Estimates for ideal, clean interfaces

With ML-estimated r2SCAN+rVV10, we obtain for a film of NbP(103) on Bi₂Te₂S(0001) (remark: this method failed a lab check: work of separation) a work of separation of 0.52 J/m². Calculations on a film of Pr(0001) on RuAl(111) with ML-estimated r2SCAN+rVV10 yield a work of separation of 4.1 J/m². With ML-estimated r2SCAN+rVV10, we obtain for Sb(0001) on top of TeO₂(101) (remark: this method failed a lab check: a work of adhesion's change between two substrates) a work of separation of 0.24 J/m². With ML-estimated r2SCAN+rVV10, we obtain for Fd-3m NdPt2(100) on Fd-3m LiZn(111) a work of separation of 2.27 J/m². With ML-estimated r2SCAN+rVV10, we obtain for a film of Ag(111) on TaB(111) a work of separation of 2.51 J/m². With ML-estimated r2SCAN+rVV10, we obtain for a film of Co₂MnSi(111) on PrB₆(111) a work of separation of 3.07 J/m². Calculations on a film of Ni₃B(001) on Hf₂S(101̄2) with ML-estimated r2SCAN+rVV10 yield a work of separation of 4.14 J/m². With ML-estimated r2SCAN+rVV10, we obtain for a film of cubic ZnS(110) on SrTiN₂(001) a work of separation of 0.58 J/m². Calculations on P4/nmm HfSiS(001) on Fm-3m Al(111) with ML-estimated r2SCAN+rVV10 yield a work of separation of 0.62 J/m². Calculations on Fd-3m LiGa(111) on P6222 NbSi2(0001) with ML-estimated r2SCAN+rVV10 yield a work of separation of 1.47 J/m². Calculations on P6/mmm TiB2(10-11) on P63/mmc Ta4AlC3(0001) with ML-estimated r2SCAN+rVV10 yield a work of separation of 4.63 J/m². Calculations on a film of Au(100) on BaCu₂O₂(001) with ML-estimated r2SCAN+rVV10 (remark: this method failed a lab check: work of separation) yield a work of separation of 1.41 J/m². Calculations on a film of CsF(100) on RbSmS₂(0001) with ML-estimated r2SCAN+rVV10 yield a work of separation of 0.23 J/m². With ML-estimated r2SCAN+rVV10, we obtain for a film of HoRh(110) on Ag₂SO₄(011) (remark: this method failed a lab check: work of separation) a work of separation of 2.54 J/m². Calculations on a film of TaAs(103) on VB(010) with ML-estimated r2SCAN+rVV10 yield a work of separation of 3.66 J/m². Calculations on a film of Pt(100) on Bi₂Se₃(0001) with ML-estimated r2SCAN+rVV10 (remark: this method failed a lab check: work of separation) yield a work of separation of 1.53 J/m².